Surrogate-model predictions

crystal & method & work of separation [J/m^2] \\
\hline
CoSn$_2$(101) [I4/mcm]/Mg(0001) [P6$_3$/mmc] & ML-predicted r2SCAN+rVV10 & 1.28 \\